{"formula": "Ca6S5Te", "sg": "C2/m", "xc": "ML-r2SCAN+rVV10", "A^U": 0.32}
{"formula": "NaInSiO4", "sg": "Pnma", "xc": "ML-r2SCAN meta-GGA", "Debye temperature from the first moment of the phonon density of states [K]": 799}
{"formula": "Ba4Tl2Hg3Te6S2", "sg": "Pnma", "xc": "ML-r2SCAN+rVV10 and r2SCAN", "polaronic binding energy of a conduction electron [meV]": 21}
{"formula": "melilite-type Ba2Ge2MgO7", "xc": "ML-r2SCAN meta-GGA", "predicted volume deformation potential of the band gap a_V [eV]": -3.68}